Estimated by a model fitted to DFT

A Ga_Si substitution paired with niobium replacing a carbon atom in 4H-SiC in P63mc was studied in ML-HSE06, where its association energy for Ga_Si(-1) + Nb_C(+1) → Ga_Si–Nb_C(0) equals 0.9 eV.